Ca6Fe2RuO12 (space group P-1); ML-HSE06; predicted band-gap energy: 0.23 eV
MgTl3Mo4O16 (space group P2), neutral O vacancy, O-rich; ML-r²SCAN; E_f: 0.44 eV
film of LaH2(111) (Fm-3m) on SrS(100) (Fm-3m); ML-r2SCAN+rVV10 with HSE06 band edges (remark: this method failed a lab check); φ_Bn: 0.28 eV
TaZrC2 (space group I4_1/amd), (301) surface plane; ML-r2SCAN+rVV10; surface energy per unit area: 2.03 J/m^2